Estimated by a model fitted to DFT

According to ML-predicted HSE06, one Cr atom in an interstitial position immediately neighbouring an interstitial Al atom in wurtzite AlN (P63mc) has a defect-pair binding energy for Al_i(-1) + Cr_i(0) → Al_i–Cr_i(-1) of 1.93 eV.
At the estimated HSE06 level, the first-neighbour pair formed by the Ag_Al substitutional defect and Ti at a site normally held by Al in α-Al2O3 shows a binding energy (Fermi level at mid-gap) of 1.28 eV.
According to ML-predicted HSE06, a Ga_Si substitution next to a Si atom at an interstitial site in 4H-SiC has a binding energy of the pair in charge state -1 of 0.38 eV.
At the surrogate HSE06 level, the I_Si-In_Si pair in c-Si shows a binding energy (positive if they attract) (I_Si(+3) + In_Si(-1) → I_Si–In_Si(+2)) of 1.81 eV.
At the surrogate HSE06 level, La occupying one Ge site immediately neighbouring Br on the O sublattice in quartz-type GeO2 shows a defect-pair binding energy for Br_O(+1) + La_Ge(-1) → Br_O–La_Ge(0) of 1.43 eV.
At the ML-estimated HSE06 level, a Cl_O substitution paired with substitutional N on the O sublattice in cassiterite (SnO2) shows a binding energy (positive if they attract) (Cl_O(+1) + N_O(+1) → Cl_O–N_O(+2)) of 0.31 eV.
According to estimated HSE06, one Ti atom in place of a host Zr atom as a nearest neighbour of Zn occupying one Zr site in monoclinic ZrO2 has a neutral-state association energy of 0.35 eV.
At the ML-HSE06 level, substitutional P on the Hf sublattice beside Al at a Hf site in HfO2 (Pca21) shows a binding energy of the pair in charge state +2 of 0.72 eV.
According to ML-HSE06, the Li_In-Re_In pair in bixbyite In2O3 has a binding energy when E_F lies at the conduction band's bottom of 1.58 eV.
According to estimated HSE06, interstitial sodium paired with an oxygen interstitial in bixbyite Y2O3 has a binding energy (positive if they attract) (Fermi level at mid-gap) of 0.78 eV.
According to ML-predicted HSE06, a complex of an interstitial Ni atom and the Se-on-S substitution at nearest-neighbour separation in bulk 2H-MoS2 has a E_B (neutral) of -0.04 eV.
According to ML-predicted HSE06, the Se-on-P substitution and Mg occupying one Ga site on neighbouring sites in zinc-blende GaP (F-43m) has a binding energy (positive if they attract) (between neutral defects) of 2.91 eV.